Rough figures, taken from calculations and perturbed at random

YF3 in Pnma, Ni migration by the interstitial mechanism, orthorhombic, charge 0
functional: approximate hybrid DFT (HSE06)
migration barrier (along [0 1 0]): 0.85 eV

β-gallium oxide in C2/m, no. 12, migration of the Ni interstitial, charge state +1, unpaired electrons: 1
functional: approximate DFT (r2SCAN)
migration barrier (along [0 1 0]): 0.13 eV

ZnSe in F-43m, Br migration by the interstitial mechanism, zinc-blende, charge +1
functional: approximate hybrid DFT (HSE06)
migration barrier (in all three dimensions): 0.82 eV

GaAs in F-43m, Ti migration by the interstitial mechanism, zinc-blende, charge +1, unpaired electrons: 3
functional: approximate DFT (r2SCAN)
migration barrier (in all three dimensions): 1.81 eV